Estimated by a model fitted to DFT

formula; theory; remark; W_sep [J m⁻²]
orthorhombic ThS2(100) with a cubic CsBr(100) overlayer; surrogate r²SCAN+rVV10; -; 0.7
Pnma TiB(001) on Fm-3m PbS(110); surrogate r²SCAN+rVV10; this method failed a lab check: work of separation; 2.4
P4/mmm FePt(100) on Im-3m Mo(110); surrogate r²SCAN+rVV10; -; 4.8
hexagonal Ti(10-10) with a hexagonal NbAu2(10-10) overlayer; surrogate r²SCAN+rVV10; -; 4.7
rosiaite-type PbSb2O6(10-11) with a tetragonal Ti4O5(101) overlayer; surrogate r²SCAN+rVV10; this method failed a lab check: work of separation; 4
Ia-3 Ho2O3(110) on Ia-3 Y2O3(110); surrogate r²SCAN+rVV10; -; 3
Im-3m W(110) on Pmmn Cu3Sn(021); surrogate r²SCAN+rVV10; -; 3.5
orthorhombic Ca3VN3(001) with a fcc Cu(111) overlayer; surrogate r²SCAN+rVV10; this method failed a lab check: work of separation; 1.9